A fitted model's guesses (not first-principles results):

Calculations on CaScInPbN4 in P-1 with ML-DFT-r2SCAN yield a rigidity modulus of 62 GPa.

With ML-DFT-r2SCAN, we obtain for Ti₂Ir₃Pt₃ in Pmmm a rigidity modulus of 167 GPa.

Calculations on NiMo₂PbF₈ in I-43d with ML-r2SCAN+U yield a rigidity modulus of 22.4 GPa.

Calculations on LaIr₄As₂ in P4₂/mnm with ML-DFT-r2SCAN yield a rigidity modulus of 81 GPa.

Calculations on SrPu(PO4)2 in C2/m with ML-DFT-r2SCAN yield a rigidity modulus of 38.9 GPa.

With ML-r2SCAN+rVV10, we obtain for Au(AsF₆)F in Imma a rigidity modulus of 7.7 GPa.

Calculations on SrLaTiNbO₆ in P-43m with ML-DFT-r2SCAN yield a rigidity modulus of 84 GPa.

Calculations on Mg₄NiZn₃ in P4/mmm with ML-DFT-r2SCAN yield a rigidity modulus of 31.3 GPa.

Calculations on FeVSi₂O₆ in C2/c with ML-r2SCAN+U yield a rigidity modulus of 63 GPa.

Calculations on Cr₁₈C₁₃ in P2₁/m with ML-DFT-r2SCAN yield a rigidity modulus of 154 GPa.

Calculations on La₉Mn₁₄Ge₆Se₁₉ in Immm with ML-r2SCAN+rVV10 yield a rigidity modulus of 34.8 GPa.

Calculations on Ba₂Al₂S₅ in C2/c with ML-r2SCAN+rVV10 yield a rigidity modulus of 18.0 GPa.

Calculations on Ba₇Pu₃O₂ in Cmcm with ML-r2SCAN+rVV10 yield a rigidity modulus of 10.4 GPa.

Calculations on Cs₂₉Zn₂O(CN₂)₁₅(NH₂) in Cm with ML-DFT-r2SCAN yield a rigidity modulus of 7.0 GPa.

With ML-DFT-r2SCAN, we obtain for ScPd₂ in I4/mmm a rigidity modulus of 40.2 GPa.

With ML-DFT-r2SCAN, we obtain for AsMo₃Ge₂Se₃ in P2₁/m a rigidity modulus of 73 GPa.

With ML-DFT-r2SCAN, we obtain for TaNi₅Al₄ in Amm2 a rigidity modulus of 76 GPa.

With ML-DFT-r2SCAN, we obtain for Th₃Mg₂Zr₆C₅ in I-43m a rigidity modulus of 66 GPa.

With ML-r2SCAN+rVV10, we obtain for Rb3Y2PuSe6 in C2/m a rigidity modulus of 24.0 GPa.

With ML-r2SCAN+U, we obtain for Cu₃Ga₂(AsO₄)₂F₂ in C2/c a rigidity modulus of 39.9 GPa.

With ML-r2SCAN+rVV10, we obtain for BaRa₂SnS₄ in Cm a rigidity modulus of 17.1 GPa.

Calculations on Lu₆FeSe₂ in P-62m with ML-DFT-r2SCAN yield a rigidity modulus of 37.1 GPa.

With ML-r2SCAN+U, we obtain for Co2Ga3AlO8 in P-1 a rigidity modulus of 83 GPa.

Calculations on Ba₅Li₃MgB₉O₂₁ in P1 with ML-DFT-r2SCAN yield a rigidity modulus of 29.4 GPa.

With ML-DFT-r2SCAN, we obtain for CuPd₄Be in Pnma a rigidity modulus of 54 GPa.

With ML-DFT-r2SCAN, we obtain for Ba₃CaLaY₃In₈Pd₁₆ in P3 a rigidity modulus of 23.1 GPa.

With ML-DFT-PBEsol, we obtain for YHf₂N₃ in Immm a rigidity modulus of 167 GPa.

With ML-r2SCAN+rVV10, we obtain for Ar₃BaYGaTe₃ in P-3 a rigidity modulus of 12.0 GPa.

With ML-r2SCAN+rVV10, we obtain for Ba₂Tl₉Ge₄Sb₃Br₃₀ in P2₁/m a rigidity modulus of 7.9 GPa.

Calculations on CaAc₃ in Pm-3m with ML-DFT-r2SCAN yield a rigidity modulus of 12.7 GPa.

With ML-r2SCAN+rVV10, we obtain for Ti2PTe in P63/mmc a rigidity modulus of 74 GPa.

With ML-DFT-r2SCAN, we obtain for PdRh4In8 in I4/mmm a rigidity modulus of 47.4 GPa.